Compound	Space group	Theory	Static dielectric constant κ
MgIO4	I41/a	ML-r²SCAN	17.1